# Surrogate-model predictions for known or invented materials (not simulated directly)

NbRh₃ on top of β-Ga₂O₃(001) by ML-r²SCAN with HSE06 band edges (remark: this method failed a lab check) → barrier height ΦBn 0.55 eV
Rh₃Te₂ on top of InGaAs₂(110) by ML-r²SCAN with HSE06 band edges (remark: this method failed a lab check) → barrier height ΦBn 0.08 eV
V₅Si₃ on top of c-BN(001) by ML-r²SCAN with HSE06 band edges (remark: this method failed a lab check) → barrier height ΦBn 3.08 eV
Sc₅Sn₃ on top of AlGaAs₂(110) by ML-r²SCAN with HSE06 band edges (remark: this method failed a lab check) → barrier height ΦBn 0.67 eV
Ir₂P on top of Ga₂AsSb(001) by ML-r²SCAN with HSE06 band edges (remark: this method failed a lab check) → barrier height ΦBn 0.14 eV
TiAl₂ on top of AlN(0001) by ML-r²SCAN with HSE06 band edges (remark: this method failed a lab check) → barrier height ΦBn 2.83 eV
NiGa on top of Si(110), with O segregation by ML-r²SCAN with HSE06 band edges (remark: this method failed a lab check) → barrier height ΦBn 0.52 eV
Mg₂Y on top of β-Ga₂O₃(2̄01) by ML-r²SCAN with HSE06 band edges (remark: this method failed a lab check) → barrier height ΦBn -0.30 eV
CuS₂ on top of GaN(0001) by ML-r²SCAN with HSE06 band edges (remark: this method failed a lab check) → barrier height ΦBn 0.52 eV
AgZn on top of Ge(111) by ML-r²SCAN with HSE06 band edges (remark: this method failed a lab check) → barrier height ΦBn 0.68 eV
PdSn3 on Si(111), with segregated Mg by ML-r²SCAN with HSE06 band edges (remark: this method failed a lab check) → barrier height ΦBn 0.64 eV
IrGe on top of diamond(100) by ML-r²SCAN with HSE06 band edges (remark: this method failed a lab check) → barrier height ΦBn 4.75 eV
Au₃Zn on top of AlN(0001) by ML-r²SCAN with HSE06 band edges (remark: this method failed a lab check) → barrier height ΦBn 2.37 eV
LaRh₃ on top of 6H-SiC(0001) by ML-r²SCAN with HSE06 band edges (remark: this method failed a lab check) → barrier height ΦBn 1.19 eV
MnSi on GaN(0001) by ML-r²SCAN with HSE06 band edges (remark: this method failed a lab check) → barrier height ΦBn 0.78 eV
Mo₂N on top of Si(111), with Pd segregation by ML-r²SCAN with HSE06 band edges (remark: this method failed a lab check) → barrier height ΦBn 0.57 eV
TaPt₂ on top of InGaP₂(110) by ML-r²SCAN with HSE06 band edges (remark: this method failed a lab check) → barrier height ΦBn 0.81 eV
Ta₂Si on top of O-terminated diamond(111) by ML-r²SCAN with HSE06 band edges (remark: this method failed a lab check) → barrier height ΦBn 3.16 eV
FeB₄ on top of GaN(101̄0) by ML-r²SCAN with HSE06 band edges (remark: this method failed a lab check) → barrier height ΦBn 0.73 eV
ZrC on top of AlGaN₂(101̄0) by ML-r²SCAN with HSE06 band edges (remark: this method failed a lab check) → barrier height ΦBn 1.65 eV
Cr on top of Ge(100) by ML-r²SCAN with HSE06 band edges (remark: this method failed a lab check) → barrier height ΦBn 0.56 eV
MoNi₄ on top of InAlP₂(110) by ML-r²SCAN with HSE06 band edges (remark: this method failed a lab check) → barrier height ΦBn 1.06 eV
CoGa₃ on top of InGaAs₂(110) by ML-r²SCAN with HSE06 band edges (remark: this method failed a lab check) → barrier height ΦBn -0.03 eV
Ti₂Pd₃ on top of ZnSe(001) by ML-r²SCAN with HSE06 band edges (remark: this method failed a lab check) → barrier height ΦBn 1.00 eV
ErAu₂ on top of Si(110) by ML-r²SCAN with HSE06 band edges (remark: this method failed a lab check; 4f levels left out) → barrier height ΦBn 0.53 eV
ZrVSi on top of InP(110) by ML-r²SCAN with HSE06 band edges (remark: this method failed a lab check) → barrier height ΦBn 0.29 eV
Hf₂Ni on top of diamond(110) by ML-r²SCAN with HSE06 band edges (remark: this method failed a lab check) → barrier height ΦBn 4.37 eV
Ni2In on F-terminated diamond(111) by ML-r²SCAN with HSE06 band edges (remark: this method failed a lab check) → barrier height ΦBn 0.74 eV
V₂B₃ on top of c-BN(001) by ML-r²SCAN with HSE06 band edges (remark: this method failed a lab check) → barrier height ΦBn 3.01 eV
TaRu on top of GaSb(110) by ML-r²SCAN with HSE06 band edges (remark: this method failed a lab check) → barrier height ΦBn 0.34 eV
ErBi on AlGaN2(000-1) by ML-r²SCAN with HSE06 band edges (remark: this method failed a lab check; 4f levels left out) → barrier height ΦBn 1.61 eV
Ni₂In on top of ZnO(0001̄) by ML-r²SCAN with HSE06 band edges (remark: this method failed a lab check) → barrier height ΦBn 0.18 eV